{"compound": "Rh₃FeO₆", "space_group": "R3, No. 146", "method": "ML-r2SCAN+U", "bulk modulus B_0 [GPa]": 243}
{"compound": "Ir₂Ti₂Ca", "space_group": "Pmmn, No. 59", "method": "ML-DFT (r2SCAN)", "intrinsic resistivity at 300 K [μΩ cm]": 57}
{"compound": "Ni3Mo2N4", "space_group": "P2/m", "method": "ML-DFT (r2SCAN)", "modulus of rigidity (G) [GPa]": 117}
{"compound": "AlNiSc₂", "space_group": "P4/m, No. 83", "method": "ML-DFT (r2SCAN)", "modulus of rigidity (G) [GPa]": 40}
{"compound": "Ga₂Sc₂Y₂O", "space_group": "P6₃/mmc, No. 194", "method": "ML-r2SCAN+rVV10", "predicted E_gap [eV]": 0.0}
{"compound": "NaLaSe2", "space_group": "R-3m", "method": "ML-r2SCAN+rVV10", "effective hole mass [m₀]": 1.3}
{"compound": "HgMg₃Te₄", "space_group": "P4̄3m, No. 215", "system": "diffusion of interstitial magnesium, ion charge: 2, path: the easiest", "method": "ML-HSE06 on a learned potential's paths", "diffusion barrier [eV]": 0.8}
{"compound": "C₂₀H₈O₆", "space_group": "I4₁md, No. 109", "method": "ML-r2SCANh", "remark": "without LO-TO splitting", "highest phonon wavenumber at q = 0 (without LO–TO splitting) [1/cm]": 3113}
{"compound": "SrHgO₂", "space_group": "C2/m, No. 12", "method": "ML-r2SCAN+rVV10", "isotopically pure average lattice thermal conductivity at 300 K (r2SCAN, BTE) [W/m·K]": 10}
{"compound": "crystalline TaZrN₂ deposited on a-Al₂O₃, with 7 interfacial O atoms per nm²", "method": "ML-DFT (r2SCAN)", "remark": "a learned potential made the glass", "unrelaxed work of adhesion [J m-2]": 4.1}
{"compound": "Y3MnAu4", "space_group": "Cmmm", "system": "(201) surface", "method": "ML-RPBE", "RPBE-calculated nitrogen adsorption energy ΔE_N* [eV]": -0.4}
{"compound": "Zr2Pd on ZnSe(001)", "method": "ML-DFT (r2SCAN)", "interfacial energy [J m-2]": -0.2}
{"compound": "InAlP₂ (001)/MoRh₃ interface", "method": "ML-DFT (r2SCAN)", "interfacial energy [J m-2]": 0.1}
{"compound": "amorphous TeZrBiGeOx (Te:Zr:Bi:Ge = 40:25:19:16)", "method": "ML-r2SCAN+rVV10", "remark": "a learned potential made the glass", "density [g cm⁻³]": 5.8}
{"compound": "K2Sr(SeO4)2", "space_group": "R-3m", "method": "ML-DFT (r2SCAN)", "predicted E_gap [eV]": 4.9}
{"compound": "ZrH₂Se", "space_group": "Pbcn, No. 60", "method": "ML-r2SCANh", "ε_∞": 13}